compound; space group; method; shear wave velocity [km s⁻¹]
CaAlFeO4; P-3; ML-r2SCAN+U; 3.40
Cr2IrB6; Cmcm, No. 63; ML-r2SCAN; 5.04
Te14H7NaO8; P-1, No. 2; ML-r2SCAN+rVV10; 1.39
Sr4AlGa3; Pmm2, No. 25; ML-r2SCAN; 2.14
Ca4MgN2; R-3m, No. 166; ML-r2SCAN; 2.75
Mg6Ir5Li; Immm, No. 71; ML-r2SCAN; 2.43
ZrCaGa; P-62m; ML-r2SCAN; 2.75
YCo2NiN; Im-3m; ML-r2SCAN; 3.25
YNi2Sb2; P4/nmm, No. 129; ML-r2SCAN; 1.93
MgNiZnGe; F-43m, No. 216; ML-r2SCAN; 2.00
ScTaW2C4; Pnnm, No. 58; ML-r2SCAN; 4.30
MgSrGa4; F-43m, No. 216; ML-r2SCAN; 1.89
Ti2Ga9Ca; P4/mmm, No. 123; ML-r2SCAN; 2.57
Ag2Te3O; I-4, No. 82; ML-r2SCAN+rVV10; 1.089
TiZnAl2; P4/mmm; ML-r2SCAN; 4.48
Sc5Fe3C; P6_3/mcm, No. 193; ML-r2SCAN; 3.07
Sc4TiCo5; P4/mmm, No. 123; ML-r2SCAN; 3.50
Ti45Rb16; C2/m, No. 12; ML-r2SCAN; 2.11
Ca2MgCu2In3; Cm, No. 8; ML-r2SCAN; 2.40
SeSi; Pnma, No. 62; ML-r2SCAN; 2.22
La4Pt3Au; Pmm2, No. 25; ML-r2SCAN; 1.38
C13H16I2N4O; P-1; ML-r2SCAN+rVV10; 1.61
Al2RhIrZn6; C2/m; ML-r2SCAN; 2.52
Lu4(Te4O10)(RuO4)4; P-1, No. 2; ML-r2SCAN; 3.03
YPt3Si2; P6_3/mmc, No. 194; ML-r2SCAN; 2.30
SbS; Imm2; ML-r2SCAN+rVV10; 1.51
La6As2P3S; C2/m; ML-r2SCAN+rVV10; 2.93
YMg5Ag2Au5; R-3c, No. 167; ML-r2SCAN; 1.76
Ag2Bi3SbS7; Imma, No. 74; ML-r2SCAN+rVV10; 1.63
Y2Zr5Sc3Ir30; P4/mmm, No. 123; ML-r2SCAN; 2.77
SrNb2Al3; C2/m, No. 12; ML-r2SCAN; 3.05
Mn3Cu7Bi7O24; C2/c, No. 15; ML-r2SCAN+U; 2.38